Estimated by a model fitted to DFT

At the estimated r2SCAN+rVV10 level, a film of ScRh3(100) on Pb2ZrTiO6(100) [perovskite (110)] (remark: this method failed a lab check: work of separation) shows an interfacial work of separation of 2.4 J/m^2.